Output of a DFT surrogate (not first-principles results)

According to ML-DFT (r2SCAN), amorphous SiO2/HfO2 with an oxide layer of 75% Mo and 25% Be (remark: a learned potential made the glass; this method failed a lab check; the HfO2 is largely crystalline) has a ΔVth of -0.121 V.